{"formula": "yttrium niobium oxide (Y3NbO7)", "sg": "I2_13, no. 199", "xc": "ML-r2SCAN meta-GGA", "static dielectric constant ε0": 28.3}
{"formula": "BaGeBi15O22F5", "sg": "C2/c, no. 15", "xc": "ML-r²SCAN+rVV10", "K0 [GPa]": 43.3}
{"formula": "MgBeB3S5", "sg": "P-1, no. 2", "case": "(100) slab", "xc": "ML-r²SCAN+rVV10", "E_vac − E_VBM [eV]": 5.74}
{"formula": "a-SiO2/a-HfO2 interface with C–Rb oxide interlayer (cation ratio 50:50)", "xc": "ML-r2SCAN meta-GGA", "remark": "a learned potential made the glass; this method failed a lab check; the HfO2 is largely crystalline", "threshold voltage shift [V]": -1.460}
{"formula": "monolayer BiOBr in contact with Ir(111)", "xc": "ML-r²SCAN+rVV10 with HSE06 band edges", "remark": "this method failed a lab check", "φBn [eV]": 0.02}
{"formula": "film of HfRu(100) [Pm-3m] on V2Se9(110) [C2/c]", "xc": "ML-r²SCAN+rVV10 with HSE06 band edges", "remark": "this method failed a lab check", "φBn [eV]": 0.70}
{"formula": "magnesium carbonate", "sg": "R-3c, no. 167", "case": "F at the O position (FO)", "xc": "ML-DD-RSH-CAM", "remark": "further charges may be stable", "(+/0) thermodynamic transition level above the valence band edge [eV]": 6.08}
{"formula": "film of CuInSe2(101) [I-42d] on Nd2S3(100) [Pnma]", "xc": "ML-r²SCAN+rVV10 with HSE06 band edges", "remark": "4f levels left out", "hole barrier from CuInSe2 into Nd2S3 [eV]": 0.86}